These calculated values have been blurred a little, so none is exact.

According to approximate HSE06, the trap depth Ec − Et (+1/0) for Nᵢ in diamond cubic Si (#227) equals about 0.5 eV.
Using approximate r2SCAN, we find that the energy of the lowest-lying structure found with net charge -1 and pair distance 3.74 Å, referenced to the closest pair for the Sc_Ga-C_N associate in wurtzite GaN (#186) is -0.65 eV.
The table lists the approximate HSE06 metastable trap depth Ec − Et (+7/+6) for In on Hf's site next to S on O's site in monoclinic HfO2 (P21/c) (remark: In_Hf–S_O(+7) may not be converged; a level of In_Hf–S_O may be missing) as about 4.6 eV.
The energy change on segregation from the bulk obtained with approximate r²SCAN (VASP, unrelaxed, k points: 4) for the As_Si point defect in layer 1 of Si₀.₅Ge₀.₅/a-Ti₀.₆₂(Si,Ge)0.38 interface sample 3 (site 1, coordination environment: 3 Ti, 2 Ge, 1 Si) is about -1.40 eV.
In approximate HSE06, the 3D migration barrier associated with migration of the Cu_Cd–V_Cd pair in zinc-blende CdTe (triply negative) (remark: The guest and the vacancy have formal charges of one sign, so they may repel, and be kept together only by the definition) is 1.4 eV.
Property: trap level Et − Ev (-1/-2); system: the W_Hf-Sr_Hf associate in HfZrO₄ (#7, ordered alloy phase); approximate PBE0 value: about 4.5 eV.
For the energy change on moving the impurity from the main interface site to the Si site in the first atomic layer of Si₀.₇₅Ge₀.₂₅ of an interfacial Ga_Ge or Ga_Si defect in the Si₀.₇₅Ge₀.₂₅/Si(110) heterostructure (1.19×10¹⁴ cm⁻²) (remark: the alloy is an ordered stand-in), approximate r2SCAN yields about 0.0 eV.
Approximate r2SCAN puts the 3D migration barrier for Taᵢ migration in 3C-SiC (singly positive) (remark: r2SCAN's barrier changed by -0.30 eV from the smaller supercell to the larger, so it may not be converged in the cell's size; In r2SCAN, at the lowest form, the triplet lies only +0.33 eV from the closed shell before it relaxes, and it has a path only in the smaller cell) at about 1.34 eV.
Here the Schottky barrier height for holes for 1L WSSe (Se side down)/tantalum nitride (110) (remark: this method failed a lab check: a barrier's change between two contacts, against spectra) is given by approximate r²SCAN+rVV10 with HSE06 band edges as 1.3 eV.
Modelling the Hᵢ-Li_Be associate in α-BeO with approximate PBE0, one finds that the trap level Et − Ev (0/-2) is about 6.44 eV.
The short answer is that the approximate HSE06 E_bind for neutral pair from neutral constituents (energy cost of separating the pair) for the V_O-Mg_Cu associate in cuprite Cu₂O (remark: Mg_Cu–v_O(0) has rearranged away from the named sites) is about 0.2 eV.
The predicted energy of the lowest-lying structure found with net charge +3 and pair distance 3.23 Å, referenced to the closest pair for the V_O-Al_Zn associate in wurtzite ZnO (#186), using approximate r2SCAN, is about -0.48 eV.
Property: trap depth Ec − Et (+1/0); system: the V_O-V_Hf associate in baddeleyite-type HfO₂ (remark: the host may rearrange around v_Hf–v_O(+1); the host may rearrange around v_Hf–v_O(0)); approximate HSE06 value: 4.1 eV.
Applied to the In-on-Si defect in atomic layer 3 (site 1, next to 4 Si atoms) of the Si/amorphous Ti₀.₅₀Si₀.₅₀ junction, sample 3, approximate r²SCAN (VASP, relaxed, k points: 4, spin orbit: False) gives the ΦBn shift as about 0.3 eV.
Entry for WSeS on PtTeSe (remark: this method failed a lab check: barrier for holes): approximate r²SCAN+rVV10 with HSE06 band edges valence-band offset (bottom layer minus the top layer) = -0.04 eV.
Going by approximate PBE0, the trap level Et − Ev (0/-1) for the Hf_Y-F_O associate in C-type Y₂O₃ should be 5.62 eV.
[approximate r2SCAN] The trap level Et − Ev (+1/0) for the Si_B-C_N associate in hexagonal BN is about 0.92 eV.
Applied to InₓAl₁₋ₓP (x = 0.375)/InₓAl₁₋ₓAs (x = 0.25) on a (001) GaAs substrate, approximate HSE06 + SOC gives the valence-band offset (first layer minus the second layer) as -0.46 eV.
